A fitted model's guesses for possibly hypothetical materials (not simulated directly).

Hf6PtSb2 (P-62m, No. 189) by ML-r²SCAN+rVV10 -> resistivity times mean free path along worst axis 67 ×10⁻¹⁶ Ω m²